# A fitted model's guesses for known or invented materials (not first-principles results)

crystal & method & remark & result \\
\hline
trigonal SiO2(01-11)/trigonal La2O3(0001) heterojunction, coincidence cell 2 & ML-r²SCAN+rVV10 with HSE06 band edges & - & band offset VBM(SiO2) − VBM(La2O3) -1.7 eV \\
cubic ZrO2(110)/orthorhombic SrCO3(001) heterojunction, coincidence cell 2 & ML-r²SCAN+rVV10 with HSE06 band edges & - & band offset VBM(ZrO2) − VBM(SrCO3) 1.1 eV \\
Pnma YAlO3(001) on Pnma CaZrO3(010) & ML-r²SCAN+rVV10 with HSE06 band edges & - & band offset VBM(YAlO3) − VBM(CaZrO3) 0.1 eV \\
I-42d ZnSiAs2(110) on I-42d CuInS2(110) & ML-r²SCAN+rVV10 with HSE06 band edges & - & band offset VBM(ZnSiAs2) − VBM(CuInS2) 0.5 eV \\
pyrochlore Ca2Nb2O7(110)/hexagonal BaNiO3(10-10) heterojunction & ML-r²SCAN+rVV10 with HSE06 band edges & - & band offset VBM(Ca2Nb2O7) − VBM(BaNiO3) 1.1 eV \\
tetragonal KrF2(101)/cubic InSb(110) heterojunction & ML-r²SCAN+rVV10 with HSE06 band edges & - & band offset VBM(KrF2) − VBM(InSb) -3.0 eV \\
Pnma BaCO3(101) on P-4m2 Ga2AsP(100) [zincblende (110)] & ML-r²SCAN+rVV10 with HSE06 band edges & - & band offset VBM(BaCO3) − VBM(Ga2AsP) -3.0 eV \\
C2/m ZnV2O6(001) on Fddd Sc2Se3(001) & ML-r²SCAN+rVV10 with HSE06 band edges & - & band offset VBM(ZnV2O6) − VBM(Sc2Se3) -2.5 eV \\
monoclinic As2Te3(001)/tetragonal BiOF(001) heterojunction & ML-r²SCAN+rVV10 with HSE06 band edges & - & band offset VBM(As2Te3) − VBM(BiOF) 2.7 eV \\
monoclinic Sc2Si2O7(110)/rhombohedral Bi2Te3(0001) heterojunction & ML-r²SCAN+rVV10 with HSE06 band edges & - & band offset VBM(Sc2Si2O7) − VBM(Bi2Te3) -3.1 eV \\
cubic AlAs(110)/palmierite-type Ba3V2O8(01-15) heterojunction, coincidence cell 3 & ML-r²SCAN+rVV10 with HSE06 band edges & - & band offset VBM(AlAs) − VBM(Ba3V2O8) 3.6 eV \\
rhombohedral AlF3(01-12)/tetragonal MgAs4(100) heterojunction & ML-r²SCAN+rVV10 with HSE06 band edges & - & band offset VBM(AlF3) − VBM(MgAs4) -6.8 eV \\
hexagonal MoTe2(0001)/double perovskite Ca3WO6(010) heterojunction & ML-r²SCAN+rVV10 with HSE06 band edges & - & band offset VBM(MoTe2) − VBM(Ca3WO6) 2.3 eV \\
tetragonal SrTiN2(001)/tetragonal HfO2(100) heterojunction & ML-r²SCAN+rVV10 with HSE06 band edges & - & band offset VBM(SrTiN2) − VBM(HfO2) 2.0 eV \\
Pm-3m SrTiO3(100) on C2/m SrBi2O4(100) & ML-r²SCAN+rVV10 with HSE06 band edges & - & band offset VBM(SrTiO3) − VBM(SrBi2O4) -0.4 eV \\
cubic BaO(100)/orthorhombic K2S3(010) heterojunction & ML-r²SCAN+rVV10 with HSE06 band edges & - & band offset VBM(BaO) − VBM(K2S3) 0.0 eV \\
tetragonal Ca3BN3(100)/tetragonal CuAlSe2(110) heterojunction & ML-r²SCAN+rVV10 with HSE06 band edges & - & band offset VBM(Ca3BN3) − VBM(CuAlSe2) 1.0 eV \\
orthorhombic SrHfO3(010)/cubic Si(100) heterojunction & ML-r²SCAN+rVV10 with HSE06 band edges & - & band offset VBM(SrHfO3) − VBM(Si) -3.6 eV \\
hexagonal SrCuAs(0001)/hexagonal MoTe2(0001) heterojunction, coincidence cell 2 & ML-r²SCAN+rVV10 with HSE06 band edges & - & band offset VBM(SrCuAs) − VBM(MoTe2) 1.1 eV \\
ε-GaSe(0001)/fluorite ThO2(110) heterojunction, coincidence cell 3 & ML-r²SCAN+rVV10 with HSE06 band edges & - & band offset VBM(GaSe) − VBM(ThO2) 0.4 eV \\
columbite CaNb2O6(010)/tetragonal AlGaAs2(100) [zincblende (110)] heterojunction, coincidence cell 3 & ML-r²SCAN+rVV10 with HSE06 band edges & - & band offset VBM(CaNb2O6) − VBM(AlGaAs2) -4.0 eV \\
Fm-3m MgO(100) on R-3m KTbS2(0001) & ML-r²SCAN+rVV10 with HSE06 band edges & 4f levels left out & band offset VBM(MgO) − VBM(KTbS2) -3.7 eV \\
orthorhombic PdF4(100)/rhombohedral Sr3P2O8(0001) heterojunction & ML-r²SCAN+rVV10 with HSE06 band edges & - & band offset VBM(PdF4) − VBM(Sr3P2O8) -1.3 eV \\
orthorhombic La4O4Se3(110)/tetragonal HfO2(101) heterojunction & ML-r²SCAN+rVV10 with HSE06 band edges & - & band offset VBM(La4O4Se3) − VBM(HfO2) 2.5 eV \\
trigonal TiS2(0001)/cubic Bi2Sn2O7(110) heterojunction & ML-r²SCAN+rVV10 with HSE06 band edges & - & band offset VBM(TiS2) − VBM(Bi2Sn2O7) 0.9 eV \\
antiperovskite K3OI(100)/TiO2(112) [I41/amd] heterojunction & ML-r²SCAN+rVV10 with HSE06 band edges & - & band offset VBM(K3OI) − VBM(TiO2) 2.1 eV \\
Fm-3m RbF(100) on P-3m1 SrZn2P2(10-11) & ML-r²SCAN+rVV10 with HSE06 band edges & - & band offset VBM(RbF) − VBM(SrZn2P2) -5.8 eV \\
cubic BaZrO3(110)/rhombohedral SbI3(0001) heterojunction & ML-r²SCAN+rVV10 with HSE06 band edges & - & band offset VBM(BaZrO3) − VBM(SbI3) -0.7 eV \\
Pna21 CdP2(100) on P3221 SiO2(10-10) & ML-r²SCAN+rVV10 with HSE06 band edges & - & band offset VBM(CdP2) − VBM(SiO2) 3.4 eV \\
Fm-3m PbSe(100) on P-6m2 InSe(0001) & ML-r²SCAN+rVV10 with HSE06 band edges & - & band offset VBM(PbSe) − VBM(InSe) 1.1 eV \\
R-3c AlF3(10-14) on Pnma SrHfO3(010), fit 2 & ML-r²SCAN+rVV10 with HSE06 band edges & - & band offset VBM(AlF3) − VBM(SrHfO3) -4.0 eV \\
cubic LiBr(100)/hexagonal BeO(11-20) heterojunction & ML-r²SCAN+rVV10 with HSE06 band edges & - & band offset VBM(LiBr) − VBM(BeO) 1.8 eV \\